These calculated values have been blurred a little, so none is exact

We ran approximate DFT-HSE06 on Hf on In's site next to Zn on Ga's site in InGaZnO4 in P2/m (an ordered alloy) and found that its pairing energy (energy cost of separating the pair) for Hf_{In}[+] + Zn_{Ga}[0] -> (Hf_{In}–Zn_{Ga})[+] is -0.31 eV. We ran approximate DFT-HSE06 on the S-Sn pair (SO–SnSi) in quartz (silica) in P3₂21 and found that its pairing energy (energy cost of separating the pair) for neutral defects is -0.05 eV. When the O-Si pair (OC–SiC) in 4H-silicon carbide is calculated with approximate DFT-HSE06, the pairing energy (energy cost of separating the pair) for O_{C}[2+] + Si_{C}[0] -> (O_{C}–Si_{C})[2+] is -0.28 eV. We ran approximate DFT-HSE06 on Cl on O's site next to Mg on Zr's site in monoclinic ZrO2 in P21/c (remark: the host may rearrange around Cl_O(+3)) and found that its pairing energy (energy cost of separating the pair) for Cl_{O}[3+] + Mg_{Zr}[0] -> (Cl_{O}–Mg_{Zr})[3+] is 1.76 eV.